Learned estimates of DFT results (not simulated directly):

## SrCa2Sc2Al2 (space group R-3m, rhombohedral)
ML-r2SCAN results
daylight through a 10 nm film: 35.3 %

## CaNb3S6 (space group P6_3/mcm, hexagonal)
ML-r2SCAN results
daylight through a 10 nm film: 44.4 %

## Sm2Ti2InAg (space group P-1)
ML-r2SCAN results
daylight through a 10 nm film: 24.9 %

## Sr2La8Hf2Te13 (space group C2/m)
ML-r²SCAN+rVV10 results
daylight through a 10 nm film: 73.1 %

## MgP2 (space group P6/mmm, hexagonal)
ML-r2SCAN results
daylight through a 10 nm film: 49.6 %

## WPt12Sn3 (space group P4/mmm, tetragonal)
ML-r2SCAN results
daylight through a 10 nm film: 12.0 %

## TaCCu2 (space group P4/mmm, tetragonal)
ML-r2SCAN results
daylight through a 10 nm film: 28.1 %

## TiOs6Ge6 (space group Pmn21)
ML-r2SCAN results
daylight through a 10 nm film: 25.7 %